- β-Al1.5In0.25Ga0.25O3/β-Al0.75In0.5Ga0.75O3 heterostructure, (010) orientation, at the in-plane lattice constant of β-Al0.5Ga1.5O3: an ML model of a dielectric-dependent hybrid + SOC (remark: this method failed a lab check) hole barrier from the first layer into the second -0.27 eV
- LaIn0.5Al0.5O3/BaSnO3 heterostructure, (001) orientation, at the in-plane lattice constant of SrZr0.25Ti0.75O3: an ML model of a dielectric-dependent hybrid + SOC (remark: this method failed a lab check) hole barrier from the first layer into the second 0.54 eV
- Bi0.5La0.5InO3/CaSn0.75Hf0.25O3 heterostructure, (001) orientation, at the in-plane lattice constant of LSAT: an ML model of a dielectric-dependent hybrid + SOC (remark: this method failed a lab check) hole barrier from the first layer into the second 1.60 eV
- Pb0.5Ca0.5TiO3/Ba0.5Pb0.5Sn0.25Ti0.75O3 heterostructure, (001) orientation, at the in-plane lattice constant of SrTiO3: an ML model of a dielectric-dependent hybrid + SOC (remark: this method failed a lab check) hole barrier from the first layer into the second 0.53 eV
- SrHf0.5Ti0.5O3/Sr0.5Pb0.5TiO3 on CaTiO3(001): an ML model of a dielectric-dependent hybrid + SOC (remark: this method failed a lab check) hole barrier from the first layer into the second -1.52 eV
- β-In0.25Al0.75GaO3/β-In0.5Al0.5GaO3 heterostructure, (010) orientation, at the in-plane lattice constant of β-AlIn0.25Ga0.75O3: an ML model of a dielectric-dependent hybrid + SOC (remark: this method failed a lab check) hole barrier from the first layer into the second -0.21 eV
- β-AlGa0.75In0.25O3/β-In0.5Al1.5O3 heterostructure, (010) orientation, at the in-plane lattice constant of β-Al1.5In0.25Ga0.25O3: an ML model of a dielectric-dependent hybrid + SOC (remark: this method failed a lab check) hole barrier from the first layer into the second 0.16 eV
- PbZrO3/LaSc0.5Ga0.5O3 heterostructure, (001) orientation, at the in-plane lattice constant of KTa0.5Sb0.5O3: an ML model of a dielectric-dependent hybrid + SOC (remark: this method failed a lab check) hole barrier from the first layer into the second 0.88 eV
- Ca0.5Sr0.5TiO3/Sr0.5Ba0.5HfO3 heterostructure, (001) orientation, at the in-plane lattice constant of NdScO3: an ML model of a dielectric-dependent hybrid + SOC (remark: this method failed a lab check) hole barrier from the first layer into the second 0.75 eV
- KSbO3/CaSnO3 on SrTiO3(001): an ML model of a dielectric-dependent hybrid + SOC (remark: this method failed a lab check) hole barrier from the first layer into the second 0.26 eV
- NaNb0.25Sb0.75O3/AgSbO3 heterostructure, (001) orientation, at the in-plane lattice constant of NdScO3: an ML model of a dielectric-dependent hybrid + SOC (remark: this method failed a lab check) hole barrier from the first layer into the second -1.05 eV
- KNbO3/K0.5Ag0.5Nb0.75Sb0.25O3 heterostructure, (001) orientation, at the in-plane lattice constant of PbSn0.5Ti0.5O3: an ML model of a dielectric-dependent hybrid + SOC (remark: this method failed a lab check) hole barrier from the first layer into the second 0.01 eV